* monolayer WSi2N4 on an AuAl2(111) electrode: ML-r2SCAN+rVV10 unrelaxed W_sep 0.30 J/m2
* monolayer PtS2 on Pd(111): ML-r2SCAN+rVV10 unrelaxed W_sep 1.75 J/m2